- Np3Y5La2Ac3O24 [P-1, triclinic], Ga incorporated on the Ac sublattice (Ga(Ac)): ML-hybrid DFT (HSE06) (remark: further charges may be stable) (+1/0) CTL above the VBM 0.8 eV
- ScGaBi2O6 [P-1], interstitial O: ML-r2SCAN with HSE06 band edges (remark: further charges may be stable) (+1/0) CTL above the VBM 0.7 eV
- Ba5Sb4 [Cmce, orthorhombic], C incorporated on the Sb sublattice (C(Sb)): ML-hybrid DFT (HSE06) (remark: further charges may be stable) (+1/0) CTL above the VBM 0.3 eV
- Ge20H14La2 [P-1, triclinic], vacant Ge site (Va(Ge)): ML-hybrid DFT (HSE06) (remark: further charges may be stable) (+1/0) CTL above the VBM 0.2 eV